Estimated by a model fitted to DFT

| crystal | space group | case | theory | remark | result |
|---|---|---|---|---|---|
| diamond cubic Si | Fd-3m | B on Si's site next to Na on Si's site | ML-predicted HSE06 | shallow levels aren't counted | E(-/2-) - E_VBM 1.02 eV |
| wurtzite AlN | P63mc | W on Al's site next to interstitial N | ML-predicted HSE06 | shallow levels aren't counted | E(2-/3-) - E_VBM 5.5 eV |
| zinc-blende boron nitride | - | sulfur–nickel defect pair (S_N–Ni_B) | ML-predicted HSE06 | shallow levels aren't counted | E(-/2-) - E_VBM 4.76 eV |
| argutite (germanium dioxide) | - | copper–arsenic defect pair (Cu_i–As_O) | surrogate HSE06 | - | association energy (EF at the VBM, positive if bound) -2.3 eV |